amorphous aluminum germanium zirconium strontium oxide (Ge/(Al+Ge+Zr+Sr) = 0.31, Zr/(Al+Ge+Zr+Sr) = 0.28, Sr/(Al+Ge+Zr+Sr) = 0.04); ML-r²SCAN (remark: a learned potential made the glass); static dielectric constant 11.9
ScRuCuGa [F-43m]; ML-r²SCAN; plasma frequency 5.28 eV
BiFeMoO6 [P312], at 300 K; ML-r²SCAN; isotopically pure lattice thermal conductivity 1.92 W/(m K)
Y2MgBe2In2Te7 [C2/c], (100) face; ML-r2SCAN+rVV10; surface energy 0.33 J/m²
ZrAl6Zn2Ir4Pt [Fm-3m]; ML-r2SCAN, from the Fermi surface; mean plasma frequency 3.98 eV
Th2Mn3Cd [P6_3/mmc], (21-30) face; ML-r2SCAN+rVV10; work function 3.55 eV
Sc4Zn3Ga [R-3m]; ML-r²SCAN; shear modulus 51 GPa
Cu-Co-P metallic glass (13 at.% Co and 9 at.% P, balance Cu); ML-r²SCAN (remark: a learned potential made the glass); density 8.50 g/cm³
C2/m NbTe2(10-1) on Cmc21 Bi2GeO5(100); ML-r2SCAN+rVV10 with HSE06 band edges (remark: this method failed a lab check); electron barrier 0.49 eV
BiAl0.75Sc0.25O3/LaAlO3, pseudomorphic on KNbO3(001); an ML model of a dielectric-dependent hybrid+SOC (remark: this method failed a lab check); hole barrier from the first layer into the second 0.64 eV
ordered Ge0.2Si0.8 [I4_1/a], substitutional B on the Ge site; ML-r2SCAN with HSE06 band edges (remark: further charges may be stable); transition level above valence band (0/-1) 0.03 eV
C18H28Br2O2 [P-1], (100) face; ML-r²SCAN; ionization energy 5.23 eV